Machine-learning estimates, not calculations

Formula & Case & Method & Binding energy (positive if they attract) (P_O(-1) + Be_i(+2) → P_O–Be_i(+1)) [eV] \\
\hline
α-Al2O3 & interstitial beryllium beside phosphorus at an oxygen site & ML-estimated HSE06 & 2.22 \\